Estimated by a model fitted to DFT

a Rb2TeCl6(110)/Ge4As2Te7(0001) stack was studied in ML-r2SCAN+rVV10, where its work of separation equals 0.18 J m-2.

Within ML-r2SCAN+rVV10, a MoGe2(001)/PtSn2(110) stack is found to have a work of separation of 2.1 J m-2.

a Pd(110)/Sc2Te3(001) stack was studied in ML-r2SCAN+rVV10 (remark: this method failed a lab check: work of separation), where its work of separation equals 2.07 J m-2.

anti-CdI2-type Nb2C(0001) covered by In(101) was studied in ML-r2SCAN+rVV10 (remark: this method has passed no lab check, and failed one on pairs that react), where its work of separation equals 3.27 J m-2.

a BaMgF4(010)/PrScO3(100) stack was studied in ML-r2SCAN+rVV10, where its work of separation equals 0.98 J m-2.

Within ML-r2SCAN+rVV10, P-3m1 Zr5Te6(11-20) on Fm-3m KI(110) (remark: this method failed a lab check: work of separation) is found to have a work of separation of 0.42 J m-2.

Within ML-r2SCAN+rVV10, F-43m ErNiSb(110) on Pnnm CaBr2(110) is found to have a work of separation of 0.65 J m-2.

Within ML-r2SCAN+rVV10, an In(001)/CdBr2(0001) stack (remark: this method failed a lab check: work of separation) is found to have a work of separation of 0.25 J m-2.

a HgIn(11-20)/Dy(0001) stack was studied in ML-r2SCAN+rVV10, where its work of separation equals 2.25 J m-2.

Within ML-r2SCAN+rVV10, Fm-3m NbC(100) on C2/c Cu6Sn5(110) is found to have a work of separation of 1.59 J m-2.

Within ML-r2SCAN+rVV10, a KDyS2(10-14)/LaCuOSe(100) stack is found to have a work of separation of 1.02 J m-2.

P63/mmc Ru(10-10) on P63/mmc AuSn(10-10) was studied in ML-r2SCAN+rVV10, where its work of separation equals 3.16 J m-2.

rutile-type OsO2(110) covered by Pt(111) was studied in ML-r2SCAN+rVV10 (remark: this method has passed no lab check, and failed one on pairs that react), where its work of separation equals 1.98 J m-2.

Within ML-r2SCAN+rVV10, a HoHg(111)/ZnTe(100) stack (remark: this method failed a lab check: work of separation) is found to have a work of separation of 1.9 J m-2.

Within ML-r2SCAN+rVV10, a Sb2Se3(100)/SrO(100) stack is found to have a work of separation of 0.32 J m-2.

Within ML-r2SCAN+rVV10, a Nb3B2(111)/Cu3Sn(001) stack is found to have a work of separation of 3.41 J m-2.

Within ML-r2SCAN+rVV10, a Ca5P3O12F(11-20)/TlInSe2(100) stack is found to have a work of separation of 0.39 J m-2.

Within ML-r2SCAN+rVV10, an YSi(001)/MgAu(110) stack is found to have a work of separation of 1.7 J m-2.

Within ML-r2SCAN+rVV10, a Pt3Si(10-1)/Ca3PN(110) stack (remark: this method failed a lab check: work of separation) is found to have a work of separation of 1.81 J m-2.

a ThOSe(001)/GaP(100) stack was studied in ML-r2SCAN+rVV10, where its work of separation equals 0.67 J m-2.

Within ML-r2SCAN+rVV10, a PtSi(011)/Rh(100) stack is found to have a work of separation of 4.24 J m-2.

Within ML-r2SCAN+rVV10, a Pt2Si(112)/Bi(0001) stack is found to have a work of separation of 1.19 J m-2.

a 1T'-MoTe2(001)/TaB(010) stack was studied in ML-r2SCAN+rVV10, where its work of separation equals 2.23 J m-2.

a Na2Se(110)/hexagonal CdS(11-20) stack was studied in ML-r2SCAN+rVV10, where its work of separation equals 0.45 J m-2.